## Ta6Nb4Te18W9 (Cm, no. 8)
ML-r²SCAN+rVV10 results
estimated bandgap energy: 0.00 eV

## Ca3Ta8Sb3 (I4/mmm, no. 139)
ML-DFT-r2SCAN results
estimated bandgap energy: 0.00 eV